* tetragonal YSi2(101)/SrMnO3(111) interface: ML-r²SCAN+rVV10 with HSE06 band edges (remark: this method failed a lab check) Φ_Bn 0.16 eV
* NbAu2(10-10)/K2S(111) interface: ML-r²SCAN+rVV10 with HSE06 band edges (remark: this method failed a lab check) Φ_Bn 0.05 eV
* NiMnSb(111)/La2Hf2O7(110) interface: ML-r²SCAN+rVV10 with HSE06 band edges (remark: this method failed a lab check) Φ_Bn 1.91 eV
* P4/nmm HfSiS(001) on Fm-3m BaTe(100): ML-r²SCAN+rVV10 with HSE06 band edges (remark: this method failed a lab check) Φ_Bn 1.78 eV
* CuAl2(110)/BaPdS2(110) interface: ML-r²SCAN+rVV10 with HSE06 band edges (remark: this method failed a lab check) Φ_Bn -0.02 eV
* CoSn2(101)/Ge(100) interface: ML-r²SCAN+rVV10 with HSE06 band edges (remark: this method failed a lab check) Φ_Bn 0.68 eV
* ZrC(100)/SiGe(110) interface: ML-r²SCAN+rVV10 with HSE06 band edges (remark: this method failed a lab check) Φ_Bn 0.63 eV
* YB12(110)/InGaSb2(100) [zincblende (110)] interface, coincidence cell 2: ML-r²SCAN+rVV10 with HSE06 band edges (remark: this method failed a lab check) Φ_Bn 0.01 eV
* CaTi2O4(001)/Sb2S3(100) interface: ML-r²SCAN+rVV10 with HSE06 band edges (remark: this method failed a lab check) Φ_Bn 0.25 eV
* Fm-3m ErSb(100) on I-42m Ag2BaGeS4(001): ML-r²SCAN+rVV10 with HSE06 band edges (remark: this method failed a lab check; 4f levels left out) Φ_Bn 0.53 eV
* P42/mnm RuO2(100) on P-3m1 La2O3(0001): ML-r²SCAN+rVV10 with HSE06 band edges (remark: this method failed a lab check) Φ_Bn 3.37 eV
* P63/mmc V2GaC(0001) on P63/m Ge3N4(0001), fit 2: ML-r²SCAN+rVV10 with HSE06 band edges (remark: this method failed a lab check) Φ_Bn 1.07 eV
* P6/mmm CoSn(10-10) on Pnma YScO3(110): ML-r²SCAN+rVV10 with HSE06 band edges (remark: this method failed a lab check) Φ_Bn 2.97 eV
* TiC(100)/LiH(100) interface: ML-r²SCAN+rVV10 with HSE06 band edges (remark: this method failed a lab check) Φ_Bn 2.00 eV
* TiAl3(112)/BAs(110) interface: ML-r²SCAN+rVV10 with HSE06 band edges (remark: this method failed a lab check) Φ_Bn 1.28 eV
* Pnma Ni2Si(101) on R-3m Sb2Te3(0001): ML-r²SCAN+rVV10 with HSE06 band edges (remark: this method failed a lab check) Φ_Bn -0.11 eV
* Ti8Se3(001)/Na2O(110) interface: ML-r²SCAN+rVV10 with HSE06 band edges (remark: this method failed a lab check) Φ_Bn 0.09 eV
* Fm-3m Pd(110) on Pnma NdScO3(100): ML-r²SCAN+rVV10 with HSE06 band edges (remark: this method failed a lab check; 4f levels left out) Φ_Bn 3.28 eV
* Ni3Sn4(001)/CdO(100) interface: ML-r²SCAN+rVV10 with HSE06 band edges (remark: this method failed a lab check) Φ_Bn -0.95 eV
* TaS2(0001)/TiO2(110) [P4_2/mnm] interface: ML-r²SCAN+rVV10 with HSE06 band edges (remark: this method failed a lab check) Φ_Bn 1.36 eV
* Nb3Al2C(100)/BPO4(100) interface: ML-r²SCAN+rVV10 with HSE06 band edges (remark: this method failed a lab check) Φ_Bn 3.04 eV
* Th(111)/RbDyO2(0001) interface: ML-r²SCAN+rVV10 with HSE06 band edges (remark: this method failed a lab check; 4f levels left out) Φ_Bn 4.36 eV
* Au(111)/InGaZnO4(11-20) interface: ML-r²SCAN+rVV10 with HSE06 band edges (remark: this method failed a lab check) Φ_Bn 0.88 eV
* TaO2(100)/ZnO(10-10) interface: ML-r²SCAN+rVV10 with HSE06 band edges (remark: this method failed a lab check) Φ_Bn -0.26 eV